Every entry in this file is a machine-learned estimate of what the listed functional would return, not a calculated or measured result. Some random noise has been added.

Estimated r2SCAN+rVV10 | Cd(0001) deposited over an amount of F equivalent to 0.87 ML on CaO(110) (remark: this method failed a lab check: a work of adhesion's change between two substrates) | work of separation after relaxation | 2.5 J/m^2
Note on the H interstitial at an interface site in the NiGe (MnP type)/Si(111) stack (remark: an idealized interface): segregation energy (final minus initial energy as the dopant leaves the semiconductor interior for the best interface site) with estimated r2SCAN meta-GGA is about -0.8 eV.
Evaluating the segregation energy (best interface site versus semiconductor bulk, negative values favour pile-up) for PtPb4 on Ge(111) with interstitial H at the interface (remark: an idealized interface) with estimated r2SCAN meta-GGA gives about -1.1 eV.
Estimated segregation energy per dopant atom for Al occupying one Ge site located at the Ge(110)/YSi (CrB type) boundary (remark: an idealized interface) (estimated r2SCAN meta-GGA): -0.55 eV.
The table lists the estimated r2SCAN meta-GGA relaxed separation energy per unit area for the interface between TiAl(101) and TiSi-terminated Ti5Si3(0001) containing 11.5 atoms of S per square nanometre (remark: not checked against measurements) as 1.4 J/m^2.
Question: For an extra Na atom between lattice sites placed at the MoSi2 (MoSi2 type)-on-Ge(001) interface (remark: an idealized interface), what is the segregation energy (dopant energy at the best interface site minus that inside the semiconductor) in estimated r2SCAN meta-GGA? Answer: -1.82 eV.
As for the Nb_i defect at the interface of HfSi2 on SiGe(001) (remark: an idealized interface), the segregation energy (energy change on moving the dopant from inside the semiconductor to its most stable interface site) with estimated r2SCAN meta-GGA comes out at -2.89 eV.
System: the vacancy-Li pair (V<sub>O</sub>–Li<sub>Be</sub>) in wurtzite BeO; functional: estimated HSE06 hybrid DFT; complex binding energy (positive means attraction) for neutral pair from neutral constituents: about 5.86 eV.
In estimated r2SCAN meta-GGA, the bulk-to-interface segregation energy associated with Ta3Au on Si(110) with interstitial Sc at the interface (remark: an idealized interface) is -3.9 eV.
Based on estimated HSE06 hybrid DFT, the Eb for neutral defects (positive = bound) for the V_O-Zn_La associate in rhombohedral LaAlO₃ (R3̄c, No. 167) is estimated at 3.71 eV.
The estimated HSE06 hybrid DFT data give the E_bind (energy released on pairing) for neutral defects for aluminum at the zinc position paired with interstitial tantalum in wurtzite ZnO as about -0.3 eV.
The Eb for neutral pair from neutral constituents (energy released on pairing) that estimated HSE06 hybrid DFT assigns to the Mn–Mn complex (Mn_i–Mn_i) in zinc-blende Si0.5Ge0.5 (F-43m, compositionally ordered alloy) is about 1.4 eV.
Our estimated HSE06 hybrid DFT estimate of the binding energy (positive if they attract) (between neutral defects) for a Hf interstitial adjacent to a Si-for-As substitution in zinc-blende gallium monoarsenide is about 1.9 eV.
If estimated r2SCAN+rVV10 is used for a layer of Sn(100) on a substrate of ZrN(110) with Cl at an areal density of 7.3 nm^-2 sandwiched between them (remark: this method has passed no lab check, and failed one on pairs that react), the resulting work of separation (relaxed, with the impurity staying on whichever surface gives the lower energy) is 0.3 J/m^2.
If estimated r2SCAN meta-GGA is used for Rh2Si on Si(111) with Mg on the Si sublattice at the interface (remark: an idealized interface), the resulting dopant segregation energy is -4.11 eV.
